Cu(001) bonded to rhombohedral trifluoride-type AlF3(01−12) by ML-r²SCAN+rVV10 with HSE06 band edges -> n-type SBH 1.95 eV
MgIr2Sn in P4/mmm, (001) surface by ML-r²SCAN -> vacuum work function 3.94 eV
Si34Te49S17 glass by ML-r²SCAN+rVV10 (remark: a learned potential made the glass) -> ΔE_form -0.12 eV atom⁻¹
Ba2CaPd3O6 in Fmmm, no. 69, (001)-oriented surface, from the bulk band edges by ML-r²SCAN -> VBM depth below vacuum 2.12 eV